1. NaAl2O2(PO4) [C2/c]: ML-r2SCAN ΔHf -2.9 eV/atom